# Learned estimates of DFT results (not simulated directly)

ML-r²SCAN+rVV10 run on bilayer NbPtTe5 (remark: this method failed a lab check) finished: work of separation W_sep = 0.350 J m⁻²
ML-r²SCAN+rVV10 run on bilayer YTe5 (remark: this method failed a lab check) finished: work of separation W_sep = 0.329 J m⁻²
ML-r²SCAN+rVV10 run on bilayer WCu2Se4 (remark: this method failed a lab check) finished: work of separation W_sep = 0.311 J m⁻²
ML-r²SCAN+rVV10 run on bilayer KC2H3O3 (remark: this method failed a lab check) finished: work of separation W_sep = 0.223 J m⁻²
ML-r²SCAN+rVV10 run on bilayer Ca2N (remark: this method failed a lab check) finished: work of separation W_sep = 0.504 J m⁻²
ML-r²SCAN+rVV10 run on bilayer CuScP2Se6 (group 148) (remark: this method failed a lab check) finished: work of separation W_sep = 0.265 J m⁻²
ML-r²SCAN+rVV10 run on bilayer MnPS4 (remark: this method failed a lab check) finished: work of separation W_sep = 0.256 J m⁻²
ML-r²SCAN+rVV10 run on bilayer NbRuS4 (remark: this method failed a lab check) finished: work of separation W_sep = 0.373 J m⁻²
ML-r²SCAN+rVV10 run on bilayer AlSiTe3 (remark: this method failed a lab check) finished: work of separation W_sep = 0.246 J m⁻²
ML-r²SCAN+rVV10 run on bilayer CrSe2Br2 (remark: this method failed a lab check) finished: work of separation W_sep = 0.229 J m⁻²
ML-r²SCAN+rVV10 run on bilayer AlTe (remark: this method failed a lab check) finished: work of separation W_sep = 0.215 J m⁻²
ML-r²SCAN+rVV10 run on bilayer CaPS3 (remark: this method failed a lab check) finished: work of separation W_sep = 0.203 J m⁻²
ML-r²SCAN+rVV10 run on bilayer VCu2S4 (remark: this method failed a lab check) finished: work of separation W_sep = 0.320 J m⁻²
ML-r²SCAN+rVV10 run on bilayer SiCu2Se4 (remark: this method failed a lab check) finished: work of separation W_sep = 0.321 J m⁻²
ML-r²SCAN+rVV10 run on bilayer Sb2S2O (remark: this method failed a lab check) finished: work of separation W_sep = 0.352 J m⁻²
ML-r²SCAN+rVV10 run on bilayer FeOI (remark: this method failed a lab check) finished: work of separation W_sep = 0.258 J m⁻²
ML-r²SCAN+rVV10 run on bilayer Nb2AsSe2 in the 1T phase (remark: this method failed a lab check) finished: work of separation W_sep = 0.397 J m⁻²
ML-r²SCAN+rVV10 run on bilayer TiSe2 (remark: this method failed a lab check) finished: work of separation W_sep = 0.329 J m⁻²
ML-r²SCAN+rVV10 run on bilayer AgAlP2S6 (remark: this method failed a lab check) finished: work of separation W_sep = 0.250 J m⁻²
ML-r²SCAN+rVV10 run on bilayer Pt2TlSe3 (remark: this method failed a lab check) finished: work of separation W_sep = 0.478 J m⁻²
ML-r²SCAN+rVV10 run on bilayer NbIrSe4 (remark: this method failed a lab check) finished: work of separation W_sep = 0.352 J m⁻²
ML-r²SCAN+rVV10 run on bilayer LuBiTe3 (remark: this method failed a lab check) finished: work of separation W_sep = 0.283 J m⁻²
ML-r²SCAN+rVV10 run on bilayer HgMgAsBr (remark: this method failed a lab check) finished: work of separation W_sep = 0.296 J m⁻²
ML-r²SCAN+rVV10 run on bilayer Sc2Se3 (remark: this method failed a lab check) finished: work of separation W_sep = 0.291 J m⁻²